Approximate values: calculated results with some random noise added.

For the titanium-carbon pair (Ti_Zr–C_O) in m-ZrO2 (remark: some electrons of C_O–Ti_Zr(-3) may be the host's own), approximate PBE0 gives the trap level Et − Ev (3−/2−) as 4.98 eV.
The value we adopt for the approximate DFT (r2SCAN) highest transition-state energy among solute hops of diffusion of ruthenium-site indium via ruthenium vacancies in Ru (P63/mmc, hcp) is 1.4 eV.
Evaluating the metastable trap level Et − Ev (2−/1−) for Si on N's site next to a vacancy of N in beta-Si3N4 (P63/m) with approximate hybrid DFT (HSE06) gives about 3.86 eV.
The short answer is that the approximate r2SCAN+rVV10 with HSE06 band edges CBO (film relative to the substrate) for Mg4Ta2O9(0001) (P-3c1) on a lanthanum oxyorthosilicate (010) (P21/c) substrate is about -0.98 eV.
For a vertical lanthanum oxychloride/In2Se3-tet heterostructure of monolayers, the CBO (top layer relative to the bottom layer) at the approximate r2SCAN+rVV10 with HSE06 band edges level of theory is 1.78 eV.
Going by approximate hybrid DFT (HSE06), the metastable trap depth Ec − Et (1−/0) for the hydrogen-vacancy pair (H_i–v_Sn) in rutile SnO2 (P42/mnm) (remark: the host may rearrange around v_Sn–H_i(0); v_Sn–H_i can rearrange into a lower defect) should be 0.60 eV.
Applied to the nitrogen-zirconium pair (N_i–Zr_Al) in wurtzite AlN, approximate hybrid DFT (HSE06) gives the binding energy (energy released on pairing) for neutral defects as 3.6 eV.
[approximate hybrid DFT (HSE06)] The three-dimensional migration energy for interstitial palladium diffusion in Y2O3 (Ia-3, bixbyite, neutral charge state) is 0.2 eV.
